In place of calculations or measurements, all entries below give a machine-learned model's estimate of what the named method would yield. Some random noise has been added.

ML-r²SCAN predicts the segregation energy (best interface site versus semiconductor bulk, negative values favour pile-up) for WNi₄ (relaxed from COD 1523560) on Ge(111) with substitutional bismuth on the Ge site at the interface (remark: an idealized interface) to be -1.34 eV.
Modelling the Pt–Ag complex (PtSi–AgGe) in zinc blende Si0.5Ge0.5 (atomically ordered alloy) with ML-HSE06, one finds that the binding energy (positive if they attract) (between neutral defects) is 0.53 eV.
In ML-HSE06, the binding energy (positive if they attract) (between neutral defects) associated with a nearest-neighbor Nb_Ge–Sn_Ge pair in zincblende Si0.5Ge0.5 (#216, ordered alloy) is 0.7 eV.
The table lists the ML-HSE06 complex binding energy (positive = bound) for neutral pair from neutral constituents for an interstitial Ni atom next to an interstitial C atom (Ni_i–C_i) in zinc-blende SiGe (F-43m, #216, ordered mixed crystal) as 1.47 eV.
The table lists the ML-r²SCAN best-site segregation energy for interstitial hafnium at the SiGe(110) face beneath a layer of Fe₃Si (remark: an idealized interface) as -2.77 eV.
Note on boron at an interstitial site at the Si(111) face beneath a layer of YGe (remark: an idealized interface): segregation energy (dopant energy at the best interface site minus that inside the semiconductor) with ML-r²SCAN is -3.01 eV.
For interstitial palladium in the interfacial region of a-AlO₁.₂₉N₀.₁₄/Si(001) (remark: an idealized interface; a learned potential made the glass), the dopant segregation energy (positive if the dopant prefers the semiconductor interior to every interface site) at the ML-r²SCAN level of theory is -0.42 eV.
